According to ML-r2SCAN, HfVCu2Ge4 [P4mm] has a resistivity–mean free path product along the best axis of 24.5 ×10⁻¹⁶ Ω m². At the ML-r2SCAN level, Ba2Pd4Sn3 [Cmce] shows a resistivity–mean free path product along the best axis of 19.9 ×10⁻¹⁶ Ω m². At the ML-r2SCAN level, MgHfGa5 [P4/mmm] shows a resistivity–mean free path product along the best axis of 10.8 ×10⁻¹⁶ Ω m². At the ML-r2SCAN level, hexagonal Ti6RhAu2 intermetallic [P-62m] shows a resistivity–mean free path product along the best axis of 14.1 ×10⁻¹⁶ Ω m². According to ML-r2SCAN, rhombohedral Y2Ni6SiGa [R-3m] has a resistivity–mean free path product along the best axis of 14.2 ×10⁻¹⁶ Ω m². According to ML-r2SCAN, trigonal RuAu3Al6 intermetallic [P3m1] has a resistivity–mean free path product along the best axis of 16.3 ×10⁻¹⁶ Ω m². At the ML-r2SCAN level, orthorhombic Y14Fe21AsPt5 [Cmce] shows a resistivity–mean free path product along the best axis of 24.9 ×10⁻¹⁶ Ω m². At the ML-r2SCAN level, monoclinic Ni3Sn4 intermetallic [C2/m] shows a resistivity–mean free path product along the best axis of 10.5 ×10⁻¹⁶ Ω m².